TeO3 in P21/c was studied in ML-HSE06, where its clamped-ion polarisability equals 5.62 Å³ per formula unit.
Within ML-r2SCAN, Ir2RuNb in P4/mmm is found to have an E_coh of 7.33 eV per atom.
ReEr2B6 in Pbam was studied in ML-r2SCAN, where its Pugh ratio (K/G) equals 1.087.
Au4WZr5 in P-31c was studied in ML-r2SCAN, where its ρλ equals 14.7 ×10⁻¹⁶ Ω m².
Li2CoCd7Fe2W4O24 in P1 was studied in ML-r2SCAN+U, where its largest local moment equals 3.9 μ_B.
Within ML-r2SCAN, the (101) surface of N5Si3 in I4/mcm is found to have a mean of the two principal surface stresses (tension positive) of 0.47 N/m.
Y2Th2SnPPd2Pt24 in P-6m2 was studied in ML-r2SCAN, where its position of the reflectivity dip equals 540 nm.
Ga5Co6Ge in Cmmm was studied in ML-r2SCAN, where its E_coh with spin-orbit coupling equals 3.98 eV per atom.
InAl3NaN7 in P2_1 was studied in ML-r2SCAN, where its predicted smallest valence-to-conduction band separation at the same k-point equals 2.55 eV.
Within ML-r2SCAN, SrSbZnRuO6 in Pc is found to have an energy span of the magnon dispersion of 11.0 meV.
Within ML-r2SCAN, Mo3Cu2Al10La8 in I4mm is found to have a best-axis ρλ of 30.1 ×10⁻¹⁶ Ω m².
SIn3 in Pm-3m was studied in ML-r2SCAN, where its optical absorption per unit volume of a small spherical particle in water between 700 and 1350 nm equals 3.69 μm²/μm³.
ZnRb4F6 in R-3c was studied in ML-r2SCAN, where its E_CB2 − E_CB1 equals 1.80 eV.
Within ML-r2SCAN, Zn4Ca3 in Fdd2 is found to have a vibrational Helmholtz energy A_vib at 50 K of 22.5 meV atom⁻¹.
Within ML-r2SCAN and r2SCAN+rVV10, InS2 in P2_1 is found to have a highest polar longitudinal optical phonon frequency of 418 cm^-1.
Within ML-r2SCAN+rVV10, YSb4S5 in C2/m is found to have a luminous transmittance of a 10 nm thick film of 37.2 %.
Within ML-r2SCAN, Ga2CaSe4 in Imma is found to have a c-axis hole effective mass of 1.70 mₑ.
Pd6InZn6Ca2 in P3m1 was studied in ML-r2SCAN, where its ε″ (interband, 0.5 eV) equals 104.
Within ML-HSE06 + SOC, In0.125Al0.875As0.5625Sb0.4375/ZnTe on InP(001) is found to have a predicted bandgap of ZnTe of 1.92 eV.
TaPdCu in P-6m2 was studied in ML-r2SCAN, where its lowest bare plasma energy over all polarisations equals 5.51 eV.
Within ML-r2SCAN shifted to the HSE06 gap, PdNiCs4SbP3 in P2_1/m is found to have a predicted optical absorption onset relative to Eg of 0.215 eV.
Within ML-r2SCAN, PtNiBaO3 in C2/m is found to have a Fröhlich α (holes) of 3.02.
PtRh3Ge2 in Cmme was studied in ML-r2SCAN, where its rms Fermi velocity ⟨v_F²⟩^(1/2) equals 3.30 ×10⁵ m/s.
MoHf2Te4 in C2/m was studied in ML-r2SCAN, where its E_coh equals 4.62 eV per atom.